Estimates for ideal, clean interfaces

With ML-estimated r2SCAN+rVV10, we obtain for Ba2Bi2O5(100) covered by CaTe(100) a W_sep of 0.57 J/m^2.
Calculations on F-43m ZnTe(110) on Imma Zn2SnO4(100) [spinel (110)] with ML-estimated r2SCAN+rVV10 yield a W_sep of 0.98 J/m^2.
Calculations on the Sn(100)/VN(110) (rock salt structure) interface with ML-estimated r2SCAN+rVV10 (remark: this method has passed no lab check, and failed one on pairs that react) yield a W_sep of 1.75 J/m^2.
Calculations on Fm-3m Pd(111) on R-3m MgB9N(0001) with ML-estimated r2SCAN+rVV10 (remark: this method failed a lab check: work of separation) yield a W_sep of 4.36 J/m^2.
With ML-estimated r2SCAN+rVV10, we obtain for FeNi(101) covered by V2AlC(0001) a W_sep of 5.14 J/m^2.
Calculations on Cmmm Ta5B6(111) on P63mc BeO(10-10) with ML-estimated r2SCAN+rVV10 (remark: this method failed a lab check: work of separation) yield a W_sep of 1.51 J/m^2.
Calculations on the Fe(110)/MgTiO3(0001) (ilmenite structure) interface with ML-estimated r2SCAN+rVV10 (remark: this method failed a lab check: a work of adhesion's change between two substrates) yield a W_sep of 0.99 J/m^2.
With ML-estimated r2SCAN+rVV10, we obtain for PdCoO2(01-12) covered by Ag3Sn(100) a W_sep of 1.51 J/m^2.
Calculations on Hf2S(0001) covered by SrMg(110) with ML-estimated r2SCAN+rVV10 yield a W_sep of 2.39 J/m^2.
Calculations on cubic HfO2(111) covered by LaOS(110) with ML-estimated r2SCAN+rVV10 yield a W_sep of 0.79 J/m^2.
With ML-estimated r2SCAN+rVV10, we obtain for TiSi2(021) [Cmcm] covered by ScGe(001) a W_sep of 2.07 J/m^2.
With ML-estimated r2SCAN+rVV10, we obtain for P63/mmc AlTi4N3(0001) on Pnma PtSi(100) a W_sep of 4.45 J/m^2.